Machine-learning estimates, not calculations

According to ML-estimated HSE06, interstitial tungsten diffusion in HfO2 (Pca21) (polar orthorhombic, charge 0) has a migration enthalpy of 2.38 eV.

At the ML-estimated r2SCAN level, Mg hopping via vacancies in SiC (P63mc) (4H, on Si's site, paired with a vacancy of Si, charge 0) shows a migration energy of 5.34 eV.